Surrogate-model predictions

compound; functional; ideal work of separation [J/m2]
TlAsS2(001) covered by ZnGa2Te4(100); ML-predicted r²SCAN+rVV10; 0.28